| Crystal | Symmetry | Theory | Result |
|---|---|---|---|
| CsRbNaBi | P-3m1 | ML-r2SCAN+rVV10 | predicted least direct gap 0.36 eV |
| Ba₂Fe₃IrGa₄ | P4̄m2 | ML-r²SCAN | predicted band gap with spin-orbit coupling 0.00 eV |
| Nb₅Sc₆Ge | Immm | ML-r²SCAN | interband ε2 (5 eV) 8.5 |
| AlTi₂Zn₂As₃ | P6₃/mmc | ML-r²SCAN | Young's modulus 115 GPa |